Estimates for ideal, clean interfaces

{"compound": "tetragonal Ti₅Se₄(100) with a pyrite-type CuS₂(110) overlayer", "method": "ML-predicted r²SCAN+rVV10", "ideal work of separation (W_sep) [J/m2]": 1.6}
{"compound": "cubic Mo₃Si(110) with a hexagonal V₂AlC(0001) overlayer", "method": "ML-predicted r²SCAN+rVV10", "ideal work of separation (W_sep) [J/m2]": 5}
{"compound": "I4/mcm AgAuF4(112) on R-3m RbHoO2(10-14)", "method": "ML-predicted r²SCAN+rVV10", "ideal work of separation (W_sep) [J/m2]": 1}
{"compound": "P63/mmc CuS(0001) on Pm-3m LuMg(100)", "method": "ML-predicted r²SCAN+rVV10", "ideal work of separation (W_sep) [J/m2]": 4.8}
{"compound": "cubic Sc₂O₃(100) with a rhombohedral AlF₃(011̄2) overlayer", "method": "ML-predicted r²SCAN+rVV10", "ideal work of separation (W_sep) [J/m2]": 1.6}
{"compound": "monoclinic Ta₆S(001) with a hexagonal Pd₂Si(112̄1) overlayer", "method": "ML-predicted r²SCAN+rVV10", "ideal work of separation (W_sep) [J/m2]": 4.3}
{"compound": "orthorhombic SiS₂(100) with a hexagonal Ni₃N(101̄1) overlayer", "method": "ML-predicted r²SCAN+rVV10", "remark": "this method failed a lab check: work of separation", "ideal work of separation (W_sep) [J/m2]": 1.3}
{"compound": "cubic GeTe(111) with a hexagonal YGa₂(0001) overlayer", "method": "ML-predicted r²SCAN+rVV10", "remark": "this method failed a lab check: work of separation", "ideal work of separation (W_sep) [J/m2]": 2}
{"compound": "δ-ZnCl₂(010) with an anti-Ruddlesden-Popper Ca₄P₂O(001) overlayer", "method": "ML-predicted r²SCAN+rVV10", "ideal work of separation (W_sep) [J/m2]": 1.1}
{"compound": "rhombohedral BaGeF₆(112̄0) with a trigonal Pr₂O₂Se(0001) overlayer", "method": "ML-predicted r²SCAN+rVV10", "ideal work of separation (W_sep) [J/m2]": 0.7}
{"compound": "bcc Mo(100) with a hexagonal Ti₂AlC(0001) overlayer", "method": "ML-predicted r²SCAN+rVV10", "ideal work of separation (W_sep) [J/m2]": 4.4}
{"compound": "orthorhombic ZrSi(111) with a tetragonal Y₂BiO₂(103) overlayer", "method": "ML-predicted r²SCAN+rVV10", "ideal work of separation (W_sep) [J/m2]": 1.4}